{"compound": "orthorhombic K2O10Sc2Si3", "space_group": "Fdd2", "method": "ML-r²SCAN", "remark": "without LO-TO splitting", "top optical phonon [cm-1]": 1077}